NbCrN on N-terminated diamond(110) / ML-r2SCAN with HSE06 band edges (remark: this method failed a lab check) / φ$_{Bp}$ 2.7 eV
gallium nitride (10$\bar{1}$0)–ScRh interface / ML-r2SCAN with HSE06 band edges (remark: this method failed a lab check) / φ$_{Bp}$ 2.4 eV
aluminum arsenide (001)–Er$_{3}$Si$_{5}$ interface / ML-r2SCAN with HSE06 band edges (remark: this method failed a lab check; 4f levels left out) / φ$_{Bp}$ 1.5 eV
Zr5Ge3 on Si(111) / ML-r2SCAN with HSE06 band edges (remark: this method failed a lab check) / φ$_{Bp}$ 0.8 eV
cadmium selenide (000$\bar{1}$)–TiPdGe interface / ML-r2SCAN with HSE06 band edges (remark: this method failed a lab check) / φ$_{Bp}$ 1.3 eV
silicon(001)–Mo$_{3}$Ga interface, with P segregated at the interface / ML-r2SCAN with HSE06 band edges (remark: this method failed a lab check) / φ$_{Bp}$ 0.7 eV
N-terminated diamond(001)–Au$_{2}$Pb interface / ML-r2SCAN with HSE06 band edges (remark: this method failed a lab check) / φ$_{Bp}$ 2.0 eV
zinc telluride (001)–HfGa$_{3}$ interface / ML-r2SCAN with HSE06 band edges (remark: this method failed a lab check) / φ$_{Bp}$ 0.8 eV
germanium(001)–calcium monosilicide interface / ML-r2SCAN with HSE06 band edges (remark: this method failed a lab check) / φ$_{Bp}$ 0.2 eV
NbC on β-Ga2O3(001) / ML-r2SCAN with HSE06 band edges (remark: this method failed a lab check) / φ$_{Bp}$ 4.1 eV
O-terminated diamond(001)–HfRh interface / ML-r2SCAN with HSE06 band edges (remark: this method failed a lab check) / φ$_{Bp}$ 2.0 eV
germanium(111)–Sc$_{5}$Sn$_{3}$ interface / ML-r2SCAN with HSE06 band edges (remark: this method failed a lab check) / φ$_{Bp}$ 0.2 eV